# Surrogate-model predictions for possibly hypothetical materials (not calculations)

We ran ML-DFT-r2SCAN on the (001) surface of TiFeP [Pnma] and found that its surface energy γ is 2.30 J/m2.
We ran ML-DFT-r2SCAN on the tetragonal Os2 Ti3(113) surface [P4/mmm, tetragonal] and found that its surface energy γ is 2.89 J/m2.
We ran ML-DFT-r2SCAN on the monoclinic O5 Pb3 Ti1(100) surface [P2<sub>1</sub>/m, monoclinic] and found that its surface energy γ is 0.23 J/m2.
When the trigonal As1 Ga2 La1 P2(10-11) surface [P3m1, trigonal] is calculated with ML-DFT-r2SCAN, the surface energy γ is 0.68 J/m2.
We ran ML-DFT-PBEsol on the (110) surface of Co4Ni3Pt [P4/mmm] and found that its surface energy γ is 2.52 J/m2.
When the orthorhombic Ge1 La1 Pd4(130) surface [Cmmm, orthorhombic] is calculated with ML-DFT-r2SCAN, the surface energy γ is 1.25 J/m2.
We ran ML-r²SCAN+rVV10 on the (131) surface of Sr5Te6 [C2/m] and found that its surface energy γ is 0.41 J/m2.
We ran ML-r²SCAN+rVV10 on the trigonal In1 S2 Tl3(2-1-11) surface [P31m, trigonal] and found that its surface energy γ is 0.33 J/m2.
When the (31-2) surface of NdCrOSe2 [C2/m] is calculated with ML-DFT-r2SCAN, the surface energy γ is 0.83 J/m2.
When the monoclinic In(SH)F<sub>2</sub>·H<sub>2</sub>S(112) surface [Cm, monoclinic] is calculated with ML-r²SCAN+rVV10, the surface energy γ is 0.35 J/m2.
We ran ML-DFT-r2SCAN on the hexagonal B8 Fe6 V7(12-31) surface [P6/m, hexagonal] and found that its surface energy γ is 3.28 J/m2.
When the tetragonal Hf3 Ni2 Ru6 Zr4(100) surface [P4/mmm, tetragonal] is calculated with ML-DFT-r2SCAN, the surface energy γ is 2.36 J/m2.
When the monoclinic As1 Bi1 Sc3(100) surface [P2<sub>1</sub>/m, monoclinic] is calculated with ML-DFT-r2SCAN, the surface energy γ is 0.82 J/m2.
We ran ML-DFT-r2SCAN on the rhombohedral sodium vanadium trioxide(10-14) surface [R3c, rhombohedral] and found that its surface energy γ is 0.66 J/m2.
When the rhombohedral Rh4 Ru5(0001) surface [R-3m, rhombohedral] is calculated with ML-r²SCAN+rVV10, the surface energy γ is 2.51 J/m2.
We ran ML-r²SCAN+rVV10 on the orthorhombic Al1 Ga31 N32(010) surface [Imm2, orthorhombic] and found that its surface energy γ is 2.06 J/m2.
When the tetragonal Mg3 Pd2(201) surface [P4/mbm, tetragonal] is calculated with ML-DFT-r2SCAN, the surface energy γ is 1.12 J/m2.
When the rhombohedral Er2 O10 Th2 U1(10-11) surface [R-3m, rhombohedral] is calculated with ML-DFT-r2SCAN, the surface energy γ is 1.03 J/m2.
When the orthorhombic C1 W9(013) surface [Pmmn, orthorhombic] is calculated with ML-DFT-r2SCAN, the surface energy γ is 3.37 J/m2.
We ran ML-DFT-r2SCAN on the orthorhombic C1 Nb3 Si1(130) surface [Cmcm, orthorhombic] and found that its surface energy γ is 1.98 J/m2.
We ran ML-r²SCAN+rVV10 on the (150) surface of Cu2Ge3Pb2Au2Se8S [I-4] and found that its surface energy γ is 0.42 J/m2.
We ran ML-DFT-r2SCAN on the (110) surface of Cs2TiF6 [Fm-3m] and found that its surface energy γ is 0.14 J/m2.
When the monoclinic C13 Hf15(10-2) surface [C2/m, monoclinic] is calculated with ML-DFT-r2SCAN, the surface energy γ is 1.98 J/m2.
We ran ML-DFT-r2SCAN on the (110) surface of YCo4Zn [F-43m] and found that its surface energy γ is 1.75 J/m2.